Machine-learning estimates for possibly hypothetical materials (not calculations)

With ML-r²SCAN, we obtain for amorphous Fe85P12Ga3 alloy (remark: a learned potential made the glass) an average bond length of 2.580 Å. Calculations on a-ZrO2-TiO2-Al2O3 (molar ratio 64.1:25.4:10.5) with ML-r2SCAN+rVV10 (remark: a learned potential made the glass) yield an average bond length of 2.048 Å. With ML-r2SCAN+rVV10, we obtain for amorphous Nb45Mg43Zn12 oxide (remark: a learned potential made the glass) an average bond length of 2.001 Å. Calculations on a-SiO2-Al2O3-Y2O3-B2O3 (molar ratio 59.2:26.1:12:2.8) with ML-r2SCAN+rVV10 (remark: a learned potential made the glass) yield an average bond length of 1.850 Å. With ML-r2SCAN+rVV10, we obtain for a-S48Se31Sb11Al10 (remark: a learned potential made the glass) an average bond length of 2.322 Å. With ML-r2SCAN+rVV10, we obtain for a-Se75Te13As12 (remark: a learned potential made the glass) an average bond length of 2.447 Å. With ML-r2SCAN+rVV10, we obtain for a-Nb2O5-SiO2 (molar ratio 46:54) (remark: a learned potential made the glass) an average bond length of 1.836 Å. Calculations on amorphous Fe50Co41P9 alloy with ML-r²SCAN (remark: a learned potential made the glass) yield an average bond length of 2.549 Å. Calculations on amorphous Si32Fe42B26 with ML-r²SCAN (remark: a learned potential made the glass) yield an average bond length of 2.366 Å. With ML-r2SCAN+rVV10, we obtain for a-MgO-Al2O3-P2O5 (molar ratio 71.8:23.1:5.1) (remark: a learned potential made the glass) an average bond length of 1.910 Å. Calculations on amorphous C66Ni17N11H6 at 2.891 g/cm³ with ML-r2SCAN+rVV10 (remark: a learned potential made the glass) yield an average bond length of 1.616 Å. Calculations on a-HfO2-Ta2O5-SiO2 (molar ratio 78.5:10.5:11) with ML-r2SCAN+rVV10 (remark: a learned potential made the glass) yield an average bond length of 2.049 Å. Calculations on a-TiO2-P2O5-Al2O3 (molar ratio 61.1:25.7:13.2) with ML-r2SCAN+rVV10 (remark: a learned potential made the glass) yield an average bond length of 1.765 Å. Calculations on amorphous W54Si35Cr11 alloy with ML-r²SCAN (remark: a learned potential made the glass) yield an average bond length of 2.757 Å. Calculations on a-Fe54Pt27N19 with ML-r²SCAN (remark: a learned potential made the glass) yield an average bond length of 2.557 Å. Calculations on amorphous Al63Cu37 alloy with ML-r²SCAN (remark: a learned potential made the glass) yield an average bond length of 2.668 Å. Calculations on a-Ta2O5-SrO-TiO2 (molar ratio 31.6:51.3:17.1) with ML-r2SCAN+rVV10 (remark: a learned potential made the glass) yield an average bond length of 2.251 Å. With ML-r2SCAN+rVV10, we obtain for a-Al2O3-HfO2-ZrO2 (molar ratio 49.3:32.8:17.9) (remark: a learned potential made the glass) an average bond length of 1.937 Å. With ML-r²SCAN, we obtain for amorphous Fe65B26Hf9 alloy (remark: a learned potential made the glass) an average bond length of 2.489 Å. Calculations on a-In2O3-SnO2-SiO2 (15.4 mol% SnO2 and 13.7 mol% SiO2, balance In2O3) with ML-r2SCAN+rVV10 (remark: a learned potential made the glass) yield an average bond length of 2.120 Å. With ML-r2SCAN+rVV10, we obtain for a-Zr0.62Hf0.38O0.88N0.75 (remark: a learned potential made the glass) an average bond length of 2.151 Å. With ML-r2SCAN+rVV10, we obtain for a-S42Ge36As22 (remark: a learned potential made the glass) an average bond length of 2.351 Å. With ML-r2SCAN+rVV10, we obtain for a-Ga67Si23N10 (2.701 g/cc) (remark: a learned potential made the glass) an average bond length of 2.264 Å. Calculations on amorphous Co88P6Hf6 with ML-r²SCAN (remark: a learned potential made the glass) yield an average bond length of 2.535 Å.